{"compound": "H2HfO3", "space_group": "Immm", "method": "ML-G0W0 with spin-orbit coupling", "predicted band gap [eV]": 6.6}
{"compound": "Ag2HgSnSeS3", "space_group": "Cm", "method": "ML-HSE06 hybrid DFT", "predicted band gap [eV]": 0.8}
{"compound": "La2Y2SeS", "space_group": "I4mm", "method": "ML-HSE06 hybrid DFT", "predicted band gap [eV]": 0.0}
{"compound": "Zr3TiO8", "space_group": "#71", "method": "ML-DD-r2SCANH with spin-orbit coupling", "predicted band gap [eV]": 4.7}
{"compound": "NiMnPb2O6", "space_group": "#87", "method": "ML-HSE06 hybrid DFT", "predicted band gap [eV]": 0.3}
{"compound": "strontium orthophosphate", "space_group": "#14", "method": "ML-HSE06 hybrid DFT", "predicted band gap [eV]": 6.9}
{"compound": "SnRb5As3", "space_group": "#221", "method": "ML-G0W0 with spin-orbit coupling", "predicted band gap [eV]": 1.4}
{"compound": "ZrAl2O5", "space_group": "#63", "method": "ML-HSE06 hybrid DFT", "predicted band gap [eV]": 6.1}
{"compound": "YInO3", "space_group": "R-3", "method": "ML-GW (G0W0@r2SCAN)", "predicted band gap [eV]": 5.0}
{"compound": "copper indium thiophosphate", "space_group": "#9", "method": "ML-HSE06 hybrid DFT", "predicted band gap [eV]": 2.6}
{"compound": "ZrInSbO6", "space_group": "#15", "method": "ML-HSE06 hybrid DFT", "predicted band gap [eV]": 4.1}
{"compound": "CuKTe3", "space_group": "#15", "method": "ML-HSE06 hybrid DFT", "predicted band gap [eV]": 0.8}